# Neural-network predictions for materials that may not exist (not calculations)

SiTeSe in C2/c, at 300 K by ML-r2SCAN+rVV10 -> κ$_L$ along c 1.94 W/m-K
Sr2Cu2ThS5 in C2/m, at 300 K by ML-DFT-r2SCAN -> κ$_L$ along c 1.39 W/m-K
magnesium cobalt chromium sulfide Mg$_2$CoCr$_3$S$_8$ in R$\bar{3}$m, T = 300 K by ML-DFT-r2SCAN -> κ$_L$ along c 18.7 W/m-K
lithium calcium phosphide LiCaP in P4/nmm, T = 300 K by ML-r2SCAN+rVV10 -> κ$_L$ along c 4.9 W/m-K
Ca$_7$Pu$_7$Sc$_7$FeBO$_{45}$ in R3m, T = 300 K by ML-DFT-r2SCAN -> κ$_L$ along c 3.11 W/m-K
barium neodymium aluminum oxide Ba$_2$NdAlO$_5$ in P2$_1$, T = 300 K by ML-DFT-r2SCAN -> κ$_L$ along c 0.95 W/m-K
sodium cerium yttrium sulfide Na$_2$CeYS$_4$ in P2/m, T = 300 K by ML-DFT-r2SCAN -> κ$_L$ along c 2.31 W/m-K
ScIn(AsO$_4$)$_2$ in I$\bar{4}$m2, T = 300 K by ML-DFT-r2SCAN -> κ$_L$ along c 8.3 W/m-K